Crystal  Space group  Method  Remark  Predicted band-gap energy [eV]
BiSr2KSe4  P2/m  ML-hybrid DFT (HSE06)  -  2.32
TlIn2GaF6  R-3  ML-hybrid DFT (HSE06)  -  3.42
BeLi2B2O5  C2/c  ML-hybrid DFT (HSE06)  -  7.73
In2Mg6YLaAs8  P-1  ML-hybrid DFT (HSE06)  -  1.36
AgTeSe2  Pmn21  ML-hybrid DFT (HSE06)  -  0.00
Cs7La2Tl2As2Br12Cl9  P21  ML-hybrid DFT (HSE06)  -  3.08
MgGaCrO4  P-1  ML-hybrid DFT (HSE06)  -  4.61
TaNdO4  I41/amd  ML-hybrid DFT (HSE06)  4f levels left out  6.14
Tc2H22C27Br14  C2  ML-hybrid DFT (HSE06)  -  1.96
GaNaSCl2  Immm  ML-hybrid DFT (HSE06)  -  3.49
Cu8Mg9Sr3O20  Cmc21  ML-hybrid DFT (HSE06)  -  3.02
BaLi2GeTeSe3  Cm  ML-hybrid DFT (HSE06)  -  1.72
GaTaTe4  C2/m  ML-hybrid DFT (HSE06)  -  0.00
Ba3Bi3ScSe8  R-3m  ML-hybrid DFT (HSE06)  -  0.15
NpCd2NaCl8  P-1  ML-hybrid DFT (HSE06)  -  3.17
Sr3Te2Ti6SnO18  Amm2  ML-hybrid DFT (HSE06)  -  2.72
LaYTe2S2  P21  ML-hybrid DFT (HSE06)  -  0.56
Ba6UO8  Fm-3m  ML-hybrid DFT (HSE06)  -  0.50
Cu2CsSbCl6  P4/nmm  ML-hybrid DFT (HSE06)  -  2.33
Al3F11  I41/amd  ML-HSEsol  -  7.13
GaSc2BTe6  Cm  ML-G0W0 with spin-orbit coupling  -  0.96
Sn5Cd2Hg3Cu10S20  C2  ML-hybrid DFT (HSE06)  -  0.85
Sn2Li8PoGeP2  P-1  ML-hybrid DFT (HSE06)  -  0.93
GaNbCaBaO6  P-1  ML-hybrid DFT (HSE06)  -  5.09
Pb5SeS4  R3m  ML-hybrid DFT (HSE06)  -  0.79
SnCr2Se5  Cmc21  ML-hybrid DFT (HSE06)  -  0.73
SSeBr  P-1  ML-hybrid DFT (HSE06)  -  1.79
ScSb2As9S18  P63  ML-hybrid DFT (HSE06)  -  2.30
Ir6Ru3Ni2  P-1  ML-hybrid DFT (HSE06)  -  0.00
Cd2Ca4SrBaCl16  R-3m  ML-hybrid DFT (HSE06)  -  5.55
DyInI3Br  Pc  ML-hybrid DFT (HSE06)  4f levels left out  3.19
ClF3  Cmc21  ML-hybrid DFT (HSE06)  -  4.70